Estimates for ideal, clean interfaces

hexagonal niobium diboride (10-11) grown on orthorhombic platinum monogermanide (001) by ML-r2SCAN+rVV10 -> W_sep 2.29 J m-2
tetragonal hafnium oxide (100) grown on orthorhombic zirconia(110) by ML-r2SCAN+rVV10 -> W_sep 3.89 J m-2
P63/mmc RhTe(10-10) on Fm-3m LaSe(100) by ML-r2SCAN+rVV10 -> W_sep 1.31 J m-2
tetragonal Cu2CdGeTe4(110) grown on cubic manganese(II) oxide (100) by ML-r2SCAN+rVV10 -> W_sep 0.66 J m-2
monoclinic niobium diantimonide (10-1) grown on cubic platinum(111) by ML-r2SCAN+rVV10 -> W_sep 2.54 J m-2
calcium(001) in contact with Al-ended aluminum diboride (0001) by ML-r2SCAN+rVV10 (remark: this method has passed no lab check, and failed one on pairs that react) -> W_sep 1.4 J m-2
cubic Ir3Ge7(100) grown on cubic platinum(100) by ML-r2SCAN+rVV10 -> W_sep 4.01 J m-2
cubic Co2FeAl(110) grown on orthorhombic Ca3Ti2O7(100) by ML-r2SCAN+rVV10 (remark: this method failed a lab check: work of separation) -> W_sep 0.79 J m-2
hexagonal Nb3Se4(10-10) grown on tetragonal potassium tetrachloroplatinate (001) by ML-r2SCAN+rVV10 (remark: this method failed a lab check: work of separation) -> W_sep 0.81 J m-2
cubic hafnium carbide (100) grown on tetragonal tungsten disilicide (110) by ML-r2SCAN+rVV10 -> W_sep 2.84 J m-2
cubic SrHg(110) grown on rhombohedral KYS2(0001) by ML-r2SCAN+rVV10 (remark: this method failed a lab check: work of separation) -> W_sep 0.46 J m-2
hexagonal SrPd5(0001) grown on orthorhombic barium metasilicate (001) by ML-r2SCAN+rVV10 (remark: this method failed a lab check: work of separation) -> W_sep 0.97 J m-2
orthorhombic Zr3AlN(001) grown on tetragonal barium molybdate (101) by ML-r2SCAN+rVV10 (remark: this method failed a lab check: work of separation) -> W_sep 1.35 J m-2
cubic cobalt disilicide (110) grown on tetragonal zirconia(100) by ML-r2SCAN+rVV10 (remark: this method failed a lab check: work of separation) -> W_sep 1.51 J m-2
orthorhombic chromium tetraboride (001) grown on tetragonal TaRu(101) by ML-r2SCAN+rVV10 -> W_sep 5.15 J m-2
orthorhombic Ag2BaSnS4(001) grown on monoclinic indium tantalate (010) by ML-r2SCAN+rVV10 -> W_sep 0.7 J m-2